Neural-network predictions for materials that may not exist

Calculations on LuCu2In (#225) with ML-r²SCAN yield a reflectivity at 450 nm of 46.0 %. With ML-r²SCAN, we obtain for LaFeB3 (#11) an elastic modulus c13 of 64 GPa.